Approximate values from a learned model for real and hypothetical materials (not simulated directly):

- CaSn (space group Cmcm): ML-r2SCAN meta-GGA predicted bandgap 0.00 eV
- trigonal ReTc3Mo4Se4O12 (space group P3m1, no. 156), for T = 300 K: ML-r2SCAN meta-GGA phonon thermal conductivity of the isotopically pure crystal 30.7 W/mK
- amorphous Si14Se51S35: ML-r2SCAN+D3 (remark: a learned potential made the glass) energy of formation -0.16 eV per atom
- monoclinic Rb2Ti6O13 (rubidium hexatitanate) (space group C2/m, no. 12): ML-HSE06 hybrid DFT predicted bandgap 4.46 eV